Zr<sub>3</sub>TiSb<sub>2</sub>Mo<sub>5</sub>As<sub>4</sub>P<sub>2</sub>(110) surface (Fm-3m, no. 225) was studied in ML-r²SCAN+rVV10, where its work function equals 4.2 eV.

CaZrO<sub>3</sub>/BaTiO<sub>3</sub>, coherently strained to (001)-oriented CaZrO<sub>3</sub> was studied in an ML model of a dielectric-dependent hybrid + SOC (remark: this method failed a lab check), where its electron barrier from the first layer into the second equals -2.2 eV.